Estimates from a network trained on simulations for known or invented materials (not simulated directly)

Within ML-r2SCAN meta-GGA, MoCrAs2 (molybdenum chromium arsenide) (space group P63/mmc, No. 194) is found to have an elastic constant (C33) of 220 GPa. In6BiIr2As3 (indium bismuth iridium arsenide) (space group C2/m, No. 12) was studied in ML-r2SCAN meta-GGA, where its elastic constant (C33) equals 122 GPa. Within ML-r2SCAN meta-GGA, HgZnO4C4N4 (space group I-4, No. 82) is found to have an elastic constant (C33) of 20 GPa. TiK2Ge3O9 (space group P63/m, No. 176) was studied in ML-r2SCAN meta-GGA, where its elastic constant (C33) equals 170 GPa. Within ML-r2SCAN meta-GGA, PdCuAl2 intermetallic (space group Cmme, No. 67) is found to have an elastic constant (C33) of 230 GPa. Sr3Nb3Tl2TeI15 (space group Fmm2) was studied in ML-r²SCAN+rVV10, where its elastic constant (C33) equals 26 GPa. TiAs3IrO12 (space group R3c, No. 161) was studied in ML-r2SCAN meta-GGA, where its elastic constant (C33) equals 96 GPa. RhIn2 intermetallic (space group C2/m, No. 12) was studied in ML-r²SCAN+rVV10, where its elastic constant (C33) equals 161 GPa. Ca5Ge2Sb (space group I4/mcm, No. 140) was studied in ML-r2SCAN meta-GGA, where its elastic constant (C33) equals 65 GPa. Within ML-r2SCAN meta-GGA, CuGdB5O10 (space group Ibam, No. 72) is found to have an elastic constant (C33) of 294 GPa. Ga2GeS (space group I-42d, No. 122) was studied in ML-r²SCAN+rVV10, where its elastic constant (C33) equals 104 GPa. ZrCu2Au3 intermetallic (space group P4/mmm, No. 123) was studied in ML-r2SCAN meta-GGA, where its elastic constant (C33) equals 174 GPa. Zr12Ta3Al15V2F8 (space group P3m1) was studied in ML-r2SCAN meta-GGA, where its elastic constant (C33) equals 206 GPa. Within ML-r2SCAN meta-GGA, Pt6CuZn5 intermetallic (space group Immm, No. 71) is found to have an elastic constant (C33) of 272 GPa. Within ML-r2SCAN meta-GGA, Na2CuIn3 intermetallic (space group I41/a, No. 88) is found to have an elastic constant (C33) of 67 GPa. MgAuAlS4 (space group Imma) was studied in ML-r2SCAN meta-GGA, where its elastic constant (C33) equals 112 GPa. Zr5WC6 (space group C2/m) was studied in ML-r2SCAN meta-GGA, where its elastic constant (C33) equals 498 GPa. Within ML-r2SCAN meta-GGA, Hg2Cu2F7 (mercury copper fluoride) (space group P-1, No. 2) is found to have an elastic constant (C33) of 68 GPa. NiAl4In intermetallic (space group P4/mmm, No. 123) was studied in ML-r2SCAN meta-GGA, where its elastic constant (C33) equals 129 GPa. Pt4NbW5 (space group P4/mmm) was studied in ML-r2SCAN meta-GGA, where its elastic constant (C33) equals 477 GPa. Within ML-r²SCAN+rVV10, ScRuH3 (scandium ruthenium hydride) (space group Amm2, No. 38) is found to have an elastic constant (C33) of 228 GPa. Within ML-r2SCAN meta-GGA, TiNbO4 (space group Pc) is found to have an elastic constant (C33) of 310 GPa. K3Sm3Sc4S16 (potassium samarium scandium sulfide) (space group R-3, No. 148) was studied in ML-r2SCAN meta-GGA, where its elastic constant (C33) equals 70 GPa. Within ML-r2SCAN meta-GGA, Co4CuSn2Al intermetallic (space group R-3m, No. 166) is found to have an elastic constant (C33) of 285 GPa.